# Predictions of a model fitted to DFT for materials that may not exist

Compound, Space group, Method, Height of occupied surface states above the valence-band maximum (VBM) [eV]
MnVW₆Se₁₆(011) slab, Amm2, ML-r2SCAN+rVV10, 0.178